ThCN2Cl in P3, No. 143 by ML-r2SCAN shifted to the HSE06 gap -> direct absorption edge (α = 1 μm⁻¹) 4.08 eV
Ca2HgI6 in C2/m by ML-r2SCAN+rVV10 shifted to the HSE06 gap -> direct absorption edge (α = 1 μm⁻¹) 2.62 eV
Na3Ag(NO3)4 in R32 by ML-r2SCAN shifted to the HSE06 gap -> direct absorption edge (α = 1 μm⁻¹) 4.59 eV
TaBaNaTe4 in P21/m, No. 11 by ML-r2SCAN+rVV10 shifted to the HSE06 gap -> direct absorption edge (α = 1 μm⁻¹) 1.86 eV
La2O4 in C2/m, No. 12 by ML-r2SCAN shifted to the HSE06 gap -> direct absorption edge (α = 1 μm⁻¹) 5.48 eV
Ge2TiPt4Sb4 in I-42m, No. 121 by ML-r2SCAN shifted to the HSE06 gap -> direct absorption edge (α = 1 μm⁻¹) 1.20 eV
AlNa3N2 in Ibam, No. 72 by ML-r2SCAN shifted to the HSE06 gap -> direct absorption edge (α = 1 μm⁻¹) 2.81 eV
SrCoBr4 in Ima2 by ML-r2SCAN+U+rVV10 shifted to the HSE06 gap -> direct absorption edge (α = 1 μm⁻¹) 4.12 eV
K4Ge2SbAs3 in C2/c, No. 15 by ML-r2SCAN shifted to the HSE06 gap -> direct absorption edge (α = 1 μm⁻¹) 1.43 eV
Ra4SiPoSe2S3 in P1, No. 1 by ML-r2SCAN+rVV10 shifted to the HSE06 gap -> direct absorption edge (α = 1 μm⁻¹) 2.57 eV
Sn11H14ClN3O3Mo in Cm, No. 8 by ML-r2SCAN+rVV10 shifted to the HSE06 gap -> direct absorption edge (α = 1 μm⁻¹) 1.87 eV
IrPtBr7 in C222, No. 21 by ML-r2SCAN+rVV10 shifted to the HSE06 gap -> direct absorption edge (α = 1 μm⁻¹) 1.95 eV
KNa2MgCoO4 in P2/m by ML-r2SCAN+U shifted to the HSE06 gap -> direct absorption edge (α = 1 μm⁻¹) 3.27 eV
RhBaCsF6 in F-43m, No. 216 by ML-r2SCAN shifted to the HSE06 gap -> direct absorption edge (α = 1 μm⁻¹) 5.21 eV
Ba2BiN2F in Pnma by ML-r2SCAN shifted to the HSE06 gap -> direct absorption edge (α = 1 μm⁻¹) 2.23 eV
InLi(PO4)2 in P42/n by ML-r2SCAN+U shifted to the HSE06 gap -> direct absorption edge (α = 1 μm⁻¹) 5.75 eV